Surrogate-model predictions

Compound & Symmetry & Case & Functional & Result \\
\hline
baddeleyite-type HfO2 & - & arsenic incorporated on the hafnium sublattice next to silicon incorporated on the hafnium sublattice & surrogate HSE & binding energy ((As_Hf-Si_Hf)^{2+} from As_Hf^{1+} + Si_Hf^{1+}, isolated defects minus complex) 0.57 eV \\
α-quartz SiO2 & P3221 & As on Si's site next to interstitial Cu & ML-estimated HSE & binding energy (EF = Ev + Eg/2, isolated defects minus complex) 1.2 eV \\
molybdenite (MoS2) & P63/mmc, #194 & copper interstitial next to a hydrogen interstitial & estimated HSE & binding energy (neutral pair from neutral constituents, isolated defects minus complex) 1.21 eV \\
HfSiO4 & I41/amd, #141 & fluorine incorporated on the oxygen sublattice next to a sodium interstitial & surrogate HSE & binding energy ((F_O-Na_i)^{2+} from F_O^{1+} + Na_i^{1+}, isolated defects minus complex) -0.32 eV \\
cuprite (Cu2O) & - & iodine incorporated on the oxygen sublattice next to a lithium interstitial & estimated HSE & binding energy (EF = Ev + Eg/2, isolated defects minus complex) 0.15 eV \\
wurtzite GaN & P63mc & Na on Ga's site next to interstitial Ni & surrogate HSE & binding energy (neutral pair from neutral constituents, isolated defects minus complex) 3.86 eV \\
wurtzite ZnO & - & gallium incorporated on the zinc sublattice next to scandium incorporated on the zinc sublattice & ML-predicted HSE & binding energy (neutral pair from neutral constituents, isolated defects minus complex) -0.46 eV \\
zincblende GaAs & - & tellurium incorporated on the arsenic sublattice next to a lithium interstitial & ML-predicted HSE & binding energy ((Te_As-Li_i)^{2+} from Te_As^{1+} + Li_i^{1+}, isolated defects minus complex) -0.34 eV \\
alpha-Ge & - & bismuth on a lattice site next to nitrogen on a lattice site & ML-HSE & binding energy (neutral pair from neutral constituents, isolated defects minus complex) 1.69 eV \\
diamond cubic Si & - & aluminum-vacancy complex & ML-predicted HSE & binding energy (EF = Ev + Eg/2, isolated defects minus complex) 1.2 eV \\
4H-SiC & - & nitrogen incorporated on the silicon sublattice next to a fluorine interstitial & estimated HSE & binding energy ((N_Si-F_i)^{2+} from N_Si^{1+} + F_i^{1+}, isolated defects minus complex) 0.79 eV \\
zincblende BN & - & antimony incorporated on the boron sublattice next to a potassium interstitial & ML-HSE & binding energy ((Sb_B-K_i)^{1-} from Sb_B^{2-} + K_i^{1+}, isolated defects minus complex) 2.66 eV \\
c-BAs & - & tin incorporated on the boron sublattice next to an iron interstitial & surrogate HSE & binding energy (neutral pair from neutral constituents, isolated defects minus complex) 0.09 eV \\
monoclinic ZrO2 & - & barium incorporated on the zirconium sublattice next to hafnium incorporated on the zirconium sublattice & ML-estimated HSE & binding energy ((Ba_Zr-Hf_Zr)^{1+} from Ba_Zr^{1+} + Hf_Zr^{0}, isolated defects minus complex) 0 eV \\
rutile TiO2 & P42/mnm, #136 & rhenium incorporated on the titanium sublattice next to zirconium incorporated on the titanium sublattice & estimated HSE & binding energy ((Re_Ti-Zr_Ti)^{1-} from Re_Ti^{1-} + Zr_Ti^{0}, isolated defects minus complex) 0.05 eV \\
beta-Ga2O3 & - & boron incorporated on the gallium sublattice next to tin incorporated on the gallium sublattice & ML-estimated HSE & binding energy ((B_Ga-Sn_Ga)^{2+} from B_Ga^{1+} + Sn_Ga^{1+}, isolated defects minus complex) -0.2 eV \\